Task: estimate the ML-r2SCAN result for Zr15Ni16Ac14Sb2 (Cm).
Answer: magnetic polarization J 0.021 T

Task: estimate the ML-r2SCAN and HSE06 result for BaNi(SeO3)2 (Pmn21).
Answer: maximum thickness-shear electromechanical coupling coefficient k² 5.0 %

Q: What does ML-r2SCAN give for RuAg8 (Immm, orthorhombic)?
A: The energy width ΔE of the hyperbolic window is 0.000 eV.

Task: estimate the ML-r2SCAN+rVV10 result for AlS2 (P-3m1, trigonal).
Answer: C_abs/V of a small sphere in water (700–1350 nm) 19.4 μm²/μm³

Task: estimate the ML-r2SCAN result for Cu2AgPtAu2 (I4mm, tetragonal).
Answer: bulk modulus 162 GPa

Q: What does ML-r2SCAN give for Sc2Zr2Cu (I4/mmm, tetragonal)?
A: The C_abs/V of a small sphere in water (700–1350 nm) is 4.85 μm²/μm³.

Q: What does ML-r2SCAN+rVV10 give for Ca6YHBr6Cl8 (P-1, triclinic)?
A: The E(VB) − E(VB−1) is 0.105 eV.

Q: What does ML-r2SCAN give for Cu7Ru4O15F2 (Cmm2, orthorhombic)?
A: The MFA critical temperature Tc is 387 K.

Q: What does ML-r2SCAN give for Ba6Zn5In2Bi4O22 (Pmmn, orthorhombic)?
A: The Im(ε) at 633 nm is 1.3.

Task: estimate the ML-r2SCAN result for GaZn4 (P4/mmm, tetragonal).
Answer: Im(ε) at 633 nm 18.2

Q: What does ML-r2SCAN give for LaScP2 (R-3m, rhombohedral)?
A: The longitudinal speed of sound is 6.02 km/s.

Task: estimate the ML-r2SCAN+U result for CaNiB2O5 (P1, triclinic).
Answer: longitudinal speed of sound 7.19 km/s